These calculated values have been blurred a little, so none is exact.

With exchange and correlation described by approximate DFT-HSE06, the energy relative to the main interface site (in place of Si, in the interior of Si) for the Si-on-Si₀.₇₅Ge₀.₂₅(001) heterojunction with Se incorporated on an interfacial Ge or Si lattice site (1.66×10¹⁴ per cm²) (remark: the alloy is an ordered stand-in) is 0.01 eV.
For Be incorporated on Al or In sites at the In₀.₅Al₀.₅As/InP(001) heterojunction interface (1.43×10¹⁴ per cm²), the energy relative to the main interface site (in place of In, in the third atomic layer of InP) expected from approximate DFT-r2SCAN is about 0.11 eV.
The entry for a substitutional N impurity (Ge or Si site) at the Si₀.₅Ge₀.₅-on-Si(001) interface (1.69×10¹⁴ per cm²) (remark: another sort of site lies lower; the alloy is an ordered stand-in) records the approximate DFT-HSE06 energy relative to the main interface site (as an interstitial, in the interface) as -0.03 eV.
The approximate DFT-r2SCAN functional places the energy relative to the main interface site (in place of Si, in the first atomic layer of Si0.5Ge0.5) for a substitutional Be impurity (Ge or Si site) at the Si₀.₅Ge₀.₅-on-Si(110) interface (1.19×10¹⁴ per cm²) (remark: the alloy is an ordered stand-in) at 0.23 eV.
Evaluating the energy relative to the main interface site (in place of Ge, in the interior of Ge) for P substituting for Ge or Si at the Ge/Si(110) heterointerface (1.59×10¹⁴ per cm²) with approximate DFT-r2SCAN gives about 0.04 eV.
Based on approximate DFT-r2SCAN, the energy relative to the main interface site (in place of Ga, in the second atomic layer of GaAs) for In in place of Al or Ga at the interface of Al0.5Ga0.5As on GaAs(001) (1.56×10¹⁴ per cm²) is estimated at 0.01 eV.
If approximate DFT-HSE06 is used for Li_i at the Si₀.₅Ge₀.₅/Si(110) heterointerface (1.19×10¹⁴ per cm²) (remark: the alloy is an ordered stand-in), the resulting energy relative to the main interface site (as an interstitial, in the interface) is 0.00 eV.
According to approximate DFT-HSE06, the energy relative to the main interface site (in place of Al, in the interior of In0.5Al0.5As) for Mg in place of Al, Ga or In at the interface of In0.5Al0.5As on In0.5Ga0.5As(001) (1.44×10¹⁴ per cm²) equals 0.12 eV.
Entry for a substitutional S impurity (Ge or Si site) at the Si₀.₅Ge₀.₅-on-Si(110) interface (1.19×10¹⁴ per cm²) (remark: the alloy is an ordered stand-in): approximate DFT-r2SCAN energy relative to the main interface site (in place of Si, in the interior of Si0.5Ge0.5) = about 0.07 eV.
The entry for Sb in place of P at the interface of In0.5Al0.5P on In0.5Ga0.5P(001) (1.55×10¹⁴ per cm²) records the approximate DFT-r2SCAN energy relative to the main interface site (in place of P, in the seventh atomic layer of In0.5Ga0.5P) as 0.00 eV.
The table lists the approximate DFT-r2SCAN energy relative to the main interface site (in place of Ge, in the second atomic layer of Si0.75Ge0.25) for a substitutional Sb impurity (Ge or Si site) at the Si₀.₇₅Ge₀.₂₅-on-Si(001) interface (1.69×10¹⁴ per cm²) (remark: the alloy is an ordered stand-in) as -0.02 eV.
